ML estimates for possibly hypothetical materials.

Within ML-r²SCAN, BiHfZn₂ (space group P4/mmm, No. 123) is found to have an imaginary part of the dielectric constant due to interband transitions at 1.5 eV of 24. In₄B₁₂RuPt (space group Pmma, No. 51) was studied in ML-r²SCAN, where its ρ × λ (best axis) equals 18 ×10⁻¹⁶ Ω m². Within ML-r²SCAN, Y₂VO₄(TaO₄) (space group I4̄m2, No. 119) is found to have a stiffness coefficient c44 of 47 GPa. RbLiIn₂Te₄ (space group I4̄, No. 82) was studied in ML-r²SCAN+rVV10 shifted to the HSE06 gap, where its Δn (long-wavelength limit) equals 0.07. YMg₂Cu₄Zn (space group Cmmm, No. 65) was studied in ML-r²SCAN, where its plasma frequency along the direction where it is highest equals 6.1 eV. Pt2MnAl2Ge (space group P-4m2) was studied in ML-r²SCAN, where its cell volume per atom equals 16 Å^3/atom. Within ML-r²SCAN, AgAlTeO₆ (space group P3̄1c, No. 163) is found to have a gravimetric heat capacity at constant volume (298 K) of 0.45 J/g·K. Within ML-r²SCAN, CuCoSnS4 (space group Imma) is found to have a stiffness coefficient c33 of 146 GPa. Within ML-r²SCAN, ScTi2NiFe2V3 (space group Amm2) is found to have a solar absorptance α_s (opaque) of 40 %. Within ML-r²SCAN, Ho₃Ni₆Ga₂ (space group Im3̄m, No. 229) is found to have a bare conduction-electron plasma energy E_p of 2.1 eV. Cs3K3CaBr8 (space group R-3m) was studied in ML-r²SCAN+SOC, where its r2SCAN-calculated gap including spin-orbit effects equals 4.8 eV. Within ML-r²SCAN+rVV10, Hf-Zr-Al-Ti-O glass (cation ratio Hf:Zr:Al:Ti = 64:19:14:3) (remark: a learned potential made the glass) is found to have a ⟨CN_cation⟩ of 6.2. Within ML-r²SCAN, Y12Zn3Cu6Bi4Br6 (space group P312) is found to have a DOS at the Fermi level of 0.38 per eV per atom. Within ML-r²SCAN, KLi₈Mg₂GaO₁₁ (space group Pna2₁, No. 33) is found to have a predicted direct gap E_g^dir of 3.7 eV. Within ML-r²SCAN, Ca6Ag5Al (space group Immm) is found to have an optical reflectivity R at 550 nm of 52 %. BeNb₂Co₂Mo₃O₁₄ (space group P1̄, No. 2) was studied in ML-r²SCAN+U, where its stiffness coefficient c33 equals 260 GPa.